Surrogate-model predictions

estimated r²SCAN+rVV10 run on Bi(0001)/Si-terminated W5Si3-type W5Si3(110) (remark: this method has passed no lab check, and failed one on pairs that react) finished: work of interfacial separation per unit area = 0.8 J/m2
estimated r²SCAN+rVV10 run on Ir3Si(110)/CaCN2(01-12) stack (remark: this method failed a lab check: work of separation) finished: interface separation energy = 1.3 J/m2